Approximate values from a learned model for known or invented materials (not first-principles results):

ML-r²SCAN run on Mn7Ru6 intermetallic (space group R-3m), Mn–Ru antisite pair, charge: 0 finished: energy to exchange two nearby atoms = -0.01 eV
ML-r²SCAN+rVV10 run on Ti2VTa intermetallic (space group Fm-3m) finished: bulk modulus = 134 GPa
ML-r²SCAN run on Sr9Fe2Bi3Rh intermetallic (space group P-6m2) finished: phonon-limited resistivity at 300 K = 137 μΩ cm
ML-r²SCAN run on Sr3Sm2O6 (strontium samarium oxide) (space group P-3m1), (01-11) face finished: surface energy = 0.83 J/m2
ML-r²SCAN run on Y10SbAs3O25 (space group Pm) finished: hole mass = 5.5 m_e
ML-r²SCAN+rVV10 run on Cu3Au(111)/ML phosphorene finished: unrelaxed work of separation = 1.22 J/m²
ML-r²SCAN+rVV10 run on Y3MnCuGe3B (space group Cmcm) finished: bulk modulus = 97 GPa
ML-r²SCAN+rVV10 run on Ga(010)/ML SnS2 finished: unrelaxed work of separation = 5.67 J/m²
ML-r²SCAN+rVV10 run on amorphous (Zr0.59Hf0.31Ti0.1)O2 (remark: a learned potential made the glass) finished: formation energy = -3.65 eV/atom
ML-r²SCAN+rVV10 with HSE06 band edges run on Au(001)/SrMoO4(112) (scheelite type) stack finished: electron barrier = 1.73 eV
an ML model of the study of adsorption in HSE06+D4 (starting from r²SCAN's structures) run on Sr4Zn3 intermetallic (space group R-3m), (01-18) face finished: adsorption energy of S by HSE06+D4 = -3.12 eV
ML-HSE06 + SOC run on In0.75Ga0.25As0.8125P0.1875/In0.3125Al0.6875As on InP(001) (remark: this method failed a lab check) finished: electron barrier from the first layer into the second = 0.83 eV
ML-r²SCAN run on PdSnSe4 (palladium tin selenide) (space group P-3m1) finished: electronic permittivity by r2SCAN = 17.1
ML-HSE run on BaTcO4I (space group C2/m) finished: estimated band gap = 1.71 eV
ML-r²SCAN+rVV10 run on Pm-3m SrTiO3(100) on Pbcn Rh2O3(100) (remark: this method failed a lab check) finished: work of separation = 2.85 J/m²
ML-r²SCAN run on Sr7CuPd8F48 (strontium copper palladium fluoride) (space group P1) finished: bulk modulus = 37.6 GPa
ML-r²SCAN run on SrAuGe2 (space group P31) finished: phonon-limited resistivity at 300 K = 72 μΩ cm
ML-r²SCAN and r²SCAN+rVV10 run on AcCl3 (space group C2/m) finished: static dielectric constant = 7.8
ML-r²SCAN run on Ti5Fe3 intermetallic (space group P4/mmm), neutral V_Fe defect, in the iron-rich limit finished: formation energy = 1.59 eV
ML-GGA-PBEsol run on MnAs2Rh (space group P63/mmc) finished: phonon-limited resistivity at 300 K = 50 μΩ cm
an ML model of a dielectric-dependent hybrid + SOC run on PbSnO3/SrTiO3, strained to BaTi0.75Ge0.25O3 (001) (remark: this method failed a lab check) finished: hole barrier from the first layer into the second = 0.22 eV
ML-r²SCAN+rVV10 with HSE06 band edges run on V(110)/In2O3(110) (bixbyite structure) stack finished: electron barrier = -0.62 eV
an ML model of a learned potential run on amorphous germanium-arsenic-selenium-sulfur (26 at.% Ge, 26 at.% As, 27 at.% Se and 21 at.% S) finished: density = 3.93 g/cm³
ML-r²SCAN run on Cs2Cu15Cd2 intermetallic (space group R-3m) finished: estimated band gap = 0.00 eV
ML-r²SCAN+rVV10 on a learned potential's paths run on KLiSe (potassium lithium selenide) (space group P4/nmm), V_Li migration, ion charge: 1, path: the easiest finished: migration barrier = 0.65 eV
ML-r²SCAN+rVV10 with HSE06 band edges run on P20H14O2 (space group P-1), V_H defect (remark: further charges may be stable) finished: transition level above valence band (+1/0) = 0.72 eV
ML-r²SCAN run on Ca2HfSe4 (calcium hafnium selenide) (space group Pbam) finished: static dielectric constant = 32.6
ML-r²SCAN+rVV10 run on AgMg(110)/Ta2O5(100) (B-type pentoxide type) stack (remark: this method failed a lab check) finished: work of separation = 1.03 J/m²
ML-HSE run on Na4MoO5 (sodium molybdenum oxide) (space group P2_1/c) finished: electronic permittivity = 3.10
ML-r²SCAN run on Ca2ZnGa3Pd2Au2 (space group P4/nmm) finished: plasma frequency = 5.20 eV
ML-GW (G₀W₀@r²SCAN) run on K8ZrSn3S12 (potassium zirconium tin sulfide) (space group P1) finished: estimated band gap = 4.28 eV
ML-r²SCAN run on Ba2SmNpO6 (barium samarium neptunium oxide) (space group Fm-3m), (1 0 0) face finished: surface energy = 0.92 J/m2